Estimated by a model fitted to DFT

Task: estimate the ML-HSE06 result for the Mg_Si-Si_C complex in 4H-SiC.
Answer: binding energy (positive if they attract) (Mg_Si(+1) + Si_C(+1) + h⁺ → Mg_Si–Si_C(+3)) 2.82 eV

Q: What does ML-predicted HSE06 give for substitutional Li on the Hf site in the first coordination shell of Y substituting for Hf in polar orthorhombic HfO2?
A: The binding energy with the Fermi level at the conduction band's bottom is -0.34 eV.